Q: What does ML-HSE give for Br6 Ca1 Cs2 Sn1 (space group I-43m)?
A: The predicted lowest direct energy gap with spin–orbit effects is 3.68 eV.

Task: estimate the ML-GW (G₀W₀@r2SCAN) result for AgLaTe2 (space group R-3m).
Answer: predicted lowest direct energy gap with spin–orbit effects 2.33 eV

Task: estimate the ML-r²SCAN result for In1 O6 Sb1 Zn2 (space group R3).
Answer: predicted lowest direct energy gap with spin–orbit effects 1.94 eV

Task: estimate the ML-HSE result for BaSn(H2PO2)6 (space group R-3).
Answer: predicted lowest direct energy gap with spin–orbit effects 6.37 eV

Task: estimate the ML-HSE result for Rb5Te2Cl (space group I4/mcm).
Answer: predicted lowest direct energy gap with spin–orbit effects 2.33 eV

Task: estimate the ML-HSE result for B1 La1 Mo1 O6 (space group P2₁/c).
Answer: predicted lowest direct energy gap with spin–orbit effects 5.13 eV

Task: estimate the ML-HSE result for AgTaTeO5 (space group P21/c).
Answer: predicted lowest direct energy gap with spin–orbit effects 4.08 eV

Task: estimate the ML-HSE result for ordered Cs₂MgSn₀.₅Ge₀.₅ (space group Amm2).
Answer: predicted lowest direct energy gap with spin–orbit effects 0.54 eV

Task: estimate the ML-HSE result for Cs1 Nb1 O8 P2 (space group C2/m).
Answer: predicted lowest direct energy gap with spin–orbit effects 4.29 eV

Task: estimate the ML-r²SCAN result for Na2IrCuH6 (space group P-3m1).
Answer: predicted lowest direct energy gap with spin–orbit effects 1.67 eV

Q: What does ML-r2SCAN+rVV10 give for As2 O6 Rb2 (space group P2₁/c)?
A: The predicted lowest direct energy gap with spin–orbit effects is 4.15 eV.

Q: What does ML-r2SCAN+rVV10 give for Cs1 Mo1 Np1 S6 (space group P312)?
A: The predicted lowest direct energy gap with spin–orbit effects is 0.53 eV.

Task: estimate the ML-r2SCAN+rVV10 result for Ag1 Cl6 Pb1 Sb1 (space group P-31c).
Answer: predicted lowest direct energy gap with spin–orbit effects 2.20 eV

Task: estimate the ML-HSE result for Ag1 B2 Cl8 Tl1 (space group R-3).
Answer: predicted lowest direct energy gap with spin–orbit effects 5.32 eV

Task: estimate the ML-r²SCAN result for O15 P4 Sb2 Si1 (space group P2₁).
Answer: predicted lowest direct energy gap with spin–orbit effects 4.54 eV

Task: estimate the ML-HSE result for AgVF6 (space group R-3m).
Answer: predicted lowest direct energy gap with spin–orbit effects 3.00 eV

Q: What does ML-HSE give for Bi1 Br6 Mg1 Rb1 (space group P312)?
A: The predicted lowest direct energy gap with spin–orbit effects is 3.23 eV.

Q: What does ML-r2SCAN+rVV10 give for Cl6 K1 Mg1 Y1 (space group P-31c)?
A: The predicted lowest direct energy gap with spin–orbit effects is 5.72 eV.

Q: What does ML-r2SCAN+rVV10 give for Ca2 Cl12 In1 K2 Yb1 (space group C2)?
A: The predicted lowest direct energy gap with spin–orbit effects is 0.98 eV.

Task: estimate the ML-r²SCAN result for Ag1 Ca1 F11 Pa1 Sn1 (space group P2₁/c).
Answer: predicted lowest direct energy gap with spin–orbit effects 0.87 eV

Task: estimate the ML-r2SCAN+rVV10 result for Br5 Cs1 Fe1 Ge2 I6 (space group P4₂/n).
Answer: predicted lowest direct energy gap with spin–orbit effects 1.12 eV

Q: What does ML-HSE give for Nb2 O10 Sr5 (space group P1)?
A: The predicted lowest direct energy gap with spin–orbit effects is 4.59 eV.

Task: estimate the ML-HSE result for O9 Sr4 Ta2 (space group P-3c1).
Answer: predicted lowest direct energy gap with spin–orbit effects 5.81 eV

Task: estimate the ML-HSE result for RbAg2AsCl6 (space group R3).
Answer: predicted lowest direct energy gap with spin–orbit effects 3.88 eV